Estimated by a model fitted to DFT

rhombohedral Tl2O(0001)/rhombohedral InF3(0001) interface; ML-estimated r2SCAN+rVV10; interfacial work of separation 0.39 J/m^2
rhombohedral Bi2Te3(0001)/cubic AlP(111)B interface; ML-estimated r2SCAN+rVV10; interfacial work of separation 0.37 J/m^2
hexagonal TaB2(10-11)/tetragonal MnIr(112) interface; ML-estimated r2SCAN+rVV10; interfacial work of separation 3.65 J/m^2
hexagonal Ta3AlC2(0001)/cubic ScS(100) interface; ML-estimated r2SCAN+rVV10; interfacial work of separation 2.34 J/m^2
R-3m LiPb(10-11) on P42/mnm TaO2(100); ML-estimated r2SCAN+rVV10; interfacial work of separation 1.26 J/m^2
tetragonal SrHCl(001)/tetragonal HgCdTe2(001) [zincblende (100)] interface; ML-estimated r2SCAN+rVV10; interfacial work of separation 0.19 J/m^2
α-Co2Si(001)/B2 HoHg(100) interface; ML-estimated r2SCAN+rVV10; interfacial work of separation 3.62 J/m^2
rhombohedral CaUO4(01-12)/rhombohedral Sb2Te3(0001) interface; ML-estimated r2SCAN+rVV10; interfacial work of separation 0.24 J/m^2
cubic CuI(110)/hexagonal KSnAs(10-10) interface; ML-estimated r2SCAN+rVV10; interfacial work of separation 0.4 J/m^2
CrSi2-type NbGe2(10-11)/hexagonal AlN(11-20) interface; ML-estimated r2SCAN+rVV10 (remark: this method failed a lab check: work of separation); interfacial work of separation 1.87 J/m^2
KBr(110)–Pt(111) interface; ML-estimated r2SCAN+rVV10 (remark: this method failed a lab check: a work of adhesion's change between two substrates); interfacial work of separation 0.63 J/m^2
C49 ZrSi2(010)/B2 NdCd(100) interface; ML-estimated r2SCAN+rVV10; interfacial work of separation 3.81 J/m^2
I4/mmm TaNi2(001) on C2/m As2Te3(001); ML-estimated r2SCAN+rVV10 (remark: this method failed a lab check: work of separation); interfacial work of separation 2.51 J/m^2
Im-3m W(111) on I4/mmm BaO2(001); ML-estimated r2SCAN+rVV10 (remark: this method failed a lab check: work of separation); interfacial work of separation 4.4 J/m^2
orthorhombic ZrSi(010)/face-centered cubic Rh(110) interface; ML-estimated r2SCAN+rVV10; interfacial work of separation 4.68 J/m^2
γ-Ni(100)/bcc Cr(100) interface; ML-estimated r2SCAN+rVV10; interfacial work of separation 4.11 J/m^2
cubic GaP(100)/tetragonal Sr2TiO4(001) interface; ML-estimated r2SCAN+rVV10; interfacial work of separation 1.22 J/m^2
corundum-type Ga2O3(0001)–Pt(001) interface; ML-estimated r2SCAN+rVV10 (remark: this method failed a lab check: a work of adhesion's change between two substrates); interfacial work of separation 1.34 J/m^2
cubic LaRh2(100)/cubic Nb3Pt(100) interface; ML-estimated r2SCAN+rVV10; interfacial work of separation 4.54 J/m^2
tetragonal CuGaSe2(110)/cubic GaP(110) interface; ML-estimated r2SCAN+rVV10; interfacial work of separation 1.56 J/m^2
quartz-type SiO2(0001)–Mg(0001) interface; ML-estimated r2SCAN+rVV10 (remark: this method failed a lab check: a work of adhesion's change between two substrates); interfacial work of separation 0.19 J/m^2
orthorhombic Sb2Se3(100)/orthorhombic LaScO3(001) interface; ML-estimated r2SCAN+rVV10; interfacial work of separation 0.61 J/m^2
tetragonal Pt2Si(101)/orthorhombic GeSe(100) interface; ML-estimated r2SCAN+rVV10 (remark: this method failed a lab check: work of separation); interfacial work of separation 1.23 J/m^2
cubic K2O(111)/cubic AlP(110) interface; ML-estimated r2SCAN+rVV10; interfacial work of separation 0.39 J/m^2